Crystal	Symmetry	Method	Estimated bandgap energy [eV]
Cs2Y2PuS6	C2/m	ML-r²SCAN	0.93
Sr9Ni7O21	P1	ML-r2SCAN+U	1.12
TiIr3Sn8	Pm-3m	ML-r²SCAN	0.00
Cs6Zn2Ge4Pt3Cl30	R3m	ML-r2SCAN+rVV10	1.55